Formula & Symmetry & Theory & Remark & Result \\
\hline
MoAu–a-ZrO$_{2}$ interface & - & ML-DFT-r2SCAN & a learned potential made the glass & ideal work of separation with unrelaxed surfaces 1.2 J m-2 \\
CuGaSi$_{2}$ & P6$_{3}$/mmc, #194 & ML-r2SCAN+U & - & formation enthalpy 0.1 eV/atom \\
β-gallia-type Al$_{2}$O$_{3}$(100)–Li(110) interface & - & ML-r2SCAN+rVV10 & this method failed a lab check & work of separation 0.5 J m-2 \\
non-crystalline 81HfO$_{2}$–19TiO$_{2}$ (mol%) & - & ML-r2SCAN+rVV10 & a learned potential made the glass & ΔE$_{f}$ -3.7 eV/atom \\
GaAs/Cd0.5625Mg0.4375S on InP(001) & - & ML-HSE06+SOC & this method failed a lab check & conduction band step from GaAs to Cd$_{0.5625}$Mg$_{0.4375}$S 0.2 eV \\
CsBa$_{4}$Ge$_{5}$ & Cmcm, #63 & ML-r2SCAN+rVV10, quasi-harmonic to first order & - & average linear CTE at room temperature (r2SCAN) 19 ppm/°C \\
LaHO (lanthanum oxyhydride) & F$\bar{4}$3m, #216 & ML-DFT-r2SCAN & - & estimated band gap 4.0 eV \\
tetragonal ZnP$_{2}$(001) covered by orthorhombic Cu$_{2}$SnTe$_{3}$(101) & - & ML-r2SCAN+rVV10 & this method failed a lab check & work of separation 0.7 J m-2 \\